According to ML-r2SCAN, Sr2Ga2CoSn3Ge2 (#198) has a daylight transmittance of a 10 nm film of 16.9 %. At the ML-r2SCAN level, ScZnGeAu (I4mm) shows a daylight transmittance of a 10 nm film of 19.3 %. According to ML-r2SCAN, MgCuAl (#74) has a daylight transmittance of a 10 nm film of 14.6 %. At the ML-r2SCAN level, Zn2ScRh5Si2 (#127) shows a daylight transmittance of a 10 nm film of 27.1 %. At the ML-r2SCAN level, KAu3Rh3 (Pmmn) shows a daylight transmittance of a 10 nm film of 24.3 %. According to ML-r2SCAN, ScTiCo2 (P4/mmm) has a daylight transmittance of a 10 nm film of 19.4 %. According to ML-r2SCAN, Ca8ScGa16Cu7Rh8 (Pmn21) has a daylight transmittance of a 10 nm film of 29.4 %. At the ML-r2SCAN level, Fe8Al2Ag (#44) shows a daylight transmittance of a 10 nm film of 26.6 %. According to ML-r2SCAN, ScTaNb2Co (#8) has a daylight transmittance of a 10 nm film of 17.0 %. At the ML-r2SCAN level, ordered Sr0.5Ca0.5GaSn (#194) shows a daylight transmittance of a 10 nm film of 15.9 %. At the ML-r2SCAN level, BaRh2SnGe (#55) shows a daylight transmittance of a 10 nm film of 31.5 %. At the ML-r2SCAN level, Mg6Zn3Ga3Pd2Rh4 (P-1) shows a daylight transmittance of a 10 nm film of 31.3 %. According to ML-r2SCAN, Rh2MnPt (#123) has a daylight transmittance of a 10 nm film of 15.0 %. According to ML-r2SCAN, Hf3Ag (#223) has a daylight transmittance of a 10 nm film of 20.1 %. According to ML-r2SCAN, Ru4GaGe3 (Cm) has a daylight transmittance of a 10 nm film of 25.7 %. According to ML-r2SCAN, Ti2TaW (#74) has a daylight transmittance of a 10 nm film of 26.4 %.